Approximate values from a learned model for possibly hypothetical materials

Crystal	Space group	Case	Theory	Total energy change on exchanging the positions of two nearby atoms [eV]
Y3Mg3Ta2GeP3O10	#166	pair of Y_Mg and Mg_Y antisite defects, charge: 0	ML-DFT-r2SCAN	1.69
BeGeN2	#9	pair of Be_N and N_Be antisite defects, charge: 0	ML-DFT-r2SCAN	8.55
Mg2Ir5GaB2	#127	pair of Ga_Mg and Mg_Ga antisite defects, charge: 0	ML-DFT-r2SCAN	1.75
YbCd3	#221	pair of Cd_Yb and Yb_Cd antisite defects, charge: 0	ML-DFT-r2SCAN	1.72
La3AlGaRhO9	#11	pair of Al_Rh and Rh_Al antisite defects, charge: 0	ML-DFT-r2SCAN	0.04
NaCo2As2	I4/mmm	Na and Co on each other's sites, charge: 0	ML-DFT-r2SCAN	3.17
Mg3Mo2O9	#62	pair of Mg_Mo and Mo_Mg antisite defects, charge: 0	ML-DFT-r2SCAN	5.11
Mn5ON4	#71	pair of N_O and O_N antisite defects, charge: 0	ML-DFT-r2SCAN	-0.19
Ta4C2As	#194	pair of As_Ta and Ta_As antisite defects, charge: 0	ML-DFT-r2SCAN	6.69
boron phosphide	#62	pair of P_B and B_P antisite defects, charge: 0	ML-DFT-r2SCAN	3.44
ScBr2F	#71	pair of Br_Sc and Sc_Br antisite defects, charge: 0	ML-DFT-r2SCAN	6.14
MnCuBe6	#166	pair of Cu_Be and Be_Cu antisite defects, charge: 0	ML-DFT-r2SCAN	0.04
LaYNiRuO6	#2	pair of La_Ni and Ni_La antisite defects, charge: 0	ML-r2SCAN+U	2.38
NbZn16	#63	pair of Nb_Zn and Zn_Nb antisite defects, charge: 0	ML-DFT-r2SCAN	2.25
Y5W2O12	C2/m	W and Y on each other's sites, charge: 0	ML-DFT-r2SCAN	3.01
Ti2InGe	#5	pair of In_Ti and Ti_In antisite defects, charge: 0	ML-DFT-r2SCAN	1.78
Ti4Rh7Ge6	#229	pair of Ge_Ti and Ti_Ge antisite defects, charge: 0	ML-DFT-r2SCAN	1.81
Zn2Sn2As3P	C2	Sn and Zn on each other's sites, charge: 0	ML-r2SCAN+rVV10	0.68
Ca3ZnO	#221	pair of Zn_Ca and Ca_Zn antisite defects, charge: 0	ML-r2SCAN+rVV10	2.73
Zr3Sn	#86	pair of Sn_Zr and Zr_Sn antisite defects, charge: 0	ML-DFT-r2SCAN	1.95
Ba6Mg23Sb	#206	pair of Ba_Mg and Mg_Ba antisite defects, charge: 0	ML-DFT-r2SCAN	1.42
zirconium monotelluride	#62	pair of Te_Zr and Zr_Te antisite defects, charge: 0	ML-DFT-r2SCAN	5.48
Sr5Ta4O15	#164	pair of Sr_Ta and Ta_Sr antisite defects, charge: 0	ML-DFT-r2SCAN	4.06
TlCd2AuS4	#87	pair of Cd_Tl and Tl_Cd antisite defects, charge: 0	ML-DFT-r2SCAN	0.67